These calculated values have been blurred a little, so none is exact

Within approximate HSE06, carbon replacing an oxygen atom next to hafnium at an aluminum site in sapphire (Al2O3) (remark: C_O–Hf_Al(-3) has rearranged away from the named sites; the host may rearrange around C_O–Hf_Al(-3)) is found to have an energy lowering upon pairing, C_O(-2) + Hf_Al(-1) → C_O–Hf_Al(-3) of 0.31 eV.

Within approximate HSE06, S at a site normally held by O as a nearest neighbour of Ti at a site normally held by Hf in monoclinic HfO2 (remark: S_O–Ti_Hf(+6) may not be converged; the host may rearrange around S_O–Ti_Hf(+6); the host may rearrange around S_O(+6); S_O(+6) may not be converged) is found to have a binding energy (positive if they attract) (S_O(+6) + Ti_Hf(0) → S_O–Ti_Hf(+6)) of 1.24 eV.

N substituting for O next to a W_Hf substitution in HfZrO4 (space group Pc) (an ordered alloy) was studied in approximate HSE06 (remark: some electrons of N_O–W_Hf(-5) may be the host's own; N_O–W_Hf(-5) may not be converged; some electrons of W_Hf(-4) may be the host's own; a level of N_O–W_Hf may be missing), where its binding energy associated with N_O(-1) + W_Hf(-4) → N_O–W_Hf(-5) equals -0.81 eV.

Within approximate HSE06, an extra Cu atom between lattice sites adjacent to C substituting for Si in silicon is found to have a binding energy associated with C_Si(0) + Cu_i(+1) → C_Si–Cu_i(+1) of -0.38 eV.

Within approximate HSE06, Be on Al's site next to Ti on Al's site in wurtzite AlN (space group P63mc) is found to have a binding energy (positive if they attract) (between neutral defects) of 3.32 eV.

Cu at a Zn site next to Na at a Zn site in wurtzite ZnO was studied in approximate HSE06 (remark: a level of Na_Zn may be missing), where its binding energy (positive if they attract) (between neutral defects) equals 0.52 eV.

Within approximate HSE06, a single N atom replacing O as a nearest neighbour of a single F atom replacing O in bixbyite In2O3 (space group Ia-3) (remark: F_O–N_O(+5) may not be converged) is found to have a fixed-charge binding energy (q = +5) of -1.95 eV.

Mg on Si's site next to interstitial O in beta-Si3N4 was studied in approximate HSE06 (remark: the host may rearrange around Mg_Si–O_i(-4); Mg_Si–O_i(-4) may not be converged; Mg_Si–O_i can rearrange into a lower defect; the host may rearrange around O_i(-2)), where its binding energy (positive if they attract) (Mg_Si(-2) + O_i(-2) → Mg_Si–O_i(-4)) equals -1.77 eV.

Within approximate HSE06, the Al_Zr-Y_Zr complex in monoclinic ZrO2 (space group P21/c) (remark: the host may rearrange around Al_Zr–Y_Zr(0); the host may rearrange around Al_Zr(+1)) is found to have a fixed-charge binding energy (q = 0) of 1.84 eV.

Within approximate HSE06, a complex of substitutional S on the O sublattice and Si in place of one Ga atom in β-Ga2O3 is found to have a binding energy (positive if they attract) (between neutral defects) of 0.29 eV.

Within approximate HSE06, the In-on-Ga substitution adjacent to B occupying one Ga site in zinc-blende GaAs is found to have a binding energy with the Fermi level at the conduction band's bottom of -0.09 eV.

Within approximate HSE06, the nearest-neighbour configuration of P occupying one N site and interstitial F in wurtzite GaN (remark: F_i can rearrange into a lower defect) is found to have a fixed-charge binding energy (q = +1) of 1.71 eV.

The Ta_W substitutional defect and a vacancy on the W sublattice on neighbouring sites in 2H-WSe2 (space group P63/mmc) was studied in approximate HSE06, where its energy lowering upon pairing, Ta_W(-1) + v_W(0) → Ta_W–v_W(-1) equals 0.63 eV.

Within approximate HSE06, the nearest-neighbour pair of the H interstitial and one Zr atom in place of a host Si atom in α-quartz SiO2 is found to have a binding energy (positive if they attract) (between neutral defects) of 0.76 eV.

Within approximate HSE06, the Si monovacancy with a single S atom replacing C as its nearest neighbour in 4H-SiC (space group P63mc) (remark: S_C–v_Si can rearrange into a lower defect; v_Si can rearrange into a lower defect) is found to have a charge-conserving binding energy for S_C(+1) + v_Si(-2) → S_C–v_Si(-1) of 5.53 eV.

Within approximate HSE06, the C_B-V_B complex in h-BN (space group P63/mmc) (remark: v_B can rearrange into a lower defect) is found to have a defect-pair binding energy for C_B(0) + v_B(-1) → C_B–v_B(-1) of 2.67 eV.